Estimates, from a fitted model

For each compound: ML-estimated volume per atom [Å³]; ML-estimated modulus of compression [gigapascals]; ML-estimated enthalpy of formation [eV per atom]
CsSbTe4Pb: 39.0 16.2 -0.42
CePd2Si: 18.99 101 -0.92
NdPt12Ge6: 16.35 191 -0.58
Ho3GaS6: 22.3 78 -1.99
Li2Y4Ti2Se6S5: 22.1 55 -1.83
C4H8Cl4SeTe: 15.34 10.1 -0.20
Co3PtO2(BO3)2: 9.84 155 -1.68
Zr3As4Ba20N4O22: 20.7 63 -2.59
GdAs12Ni4: 17.52 111 -0.38
KTl4CuCl3O2: 25.0 23.7 -1.09
Ca4C2H4N5Cl5: 16.22 32.2 -1.32
KGd2Ag3Te5: 30.0 36.2 -0.98
FeH2C2NF4: 12.16 19.4 -1.20
NaMoH4CNO2: 11.27 22.4 -0.87
P4NaSnO14: 13.51 40.9 -2.33
TiIr0.3H1.2: 9.43 161 -0.57